Estimates for ideal, clean interfaces

Task: estimate the ML-estimated r2SCAN+rVV10 result for HfGe₂(010) deposited on BiCuS₂(100) (remark: this method failed a lab check: work of separation).
Answer: work of separation W_sep 1.88 J/m^2

Task: estimate the ML-estimated r2SCAN+rVV10 result for ZrGe₂(010) deposited on Zr₂N₂S(0001) (remark: this method failed a lab check: work of separation).
Answer: work of separation W_sep 1.93 J/m^2

Q: What does ML-estimated r2SCAN+rVV10 give for CoGe₂(111) deposited on MnSb(10-10)?
A: The work of separation W_sep is 1.71 J/m^2.

Q: What does ML-estimated r2SCAN+rVV10 give for Cr(100) deposited on Bi₂O₂Te(103) (remark: this method failed a lab check: work of separation)?
A: The work of separation W_sep is 2.16 J/m^2.

Task: estimate the ML-estimated r2SCAN+rVV10 result for FeAl₆(001) deposited on CaMg₂Sb₂(0001) (remark: this method failed a lab check: work of separation).
Answer: work of separation W_sep 1.24 J/m^2

Q: What does ML-estimated r2SCAN+rVV10 give for R-3m Ba3P2O8(01-15) on R-3m Sr3P2O8(01-15)?
A: The work of separation W_sep is 1.77 J/m^2.

Q: What does ML-estimated r2SCAN+rVV10 give for Mo(110) on PtCoO₂(01−12) (remark: this method has passed no lab check, and failed one on pairs that react)?
A: The work of separation W_sep is 3.93 J/m^2.

Task: estimate the ML-estimated r2SCAN+rVV10 result for Au(111) deposited on IrGe(011).
Answer: work of separation W_sep 1.96 J/m^2

Task: estimate the ML-estimated r2SCAN+rVV10 result for Sn(110) deposited on ScS(100).
Answer: work of separation W_sep 0.95 J/m^2

Q: What does ML-estimated r2SCAN+rVV10 give for Ta₂GaC(0001) deposited on CoSn(20-21)?
A: The work of separation W_sep is 4.06 J/m^2.

Q: What does ML-estimated r2SCAN+rVV10 give for Pt₂Si(100) deposited on cubic CuI(100) (remark: this method failed a lab check: work of separation)?
A: The work of separation W_sep is 1.08 J/m^2.

Q: What does ML-estimated r2SCAN+rVV10 give for ScPO₄(100) deposited on WSe₂(0001)?
A: The work of separation W_sep is 0.32 J/m^2.

Task: estimate the ML-estimated r2SCAN+rVV10 result for LaCd(111) deposited on NbRh₃(111).
Answer: work of separation W_sep 3.39 J/m^2

Q: What does ML-estimated r2SCAN+rVV10 give for YAg(100) deposited on KMgF₃(100) (remark: this method failed a lab check: work of separation)?
A: The work of separation W_sep is 0.75 J/m^2.

Task: estimate the ML-estimated r2SCAN+rVV10 result for P63/mmc Ru(0001) on P4/nmm NdOCl(001) (remark: this method failed a lab check: work of separation).
Answer: work of separation W_sep 0.65 J/m^2

Task: estimate the ML-estimated r2SCAN+rVV10 result for NbIr₃(110) deposited on Ir₃Si(001).
Answer: work of separation W_sep 5.36 J/m^2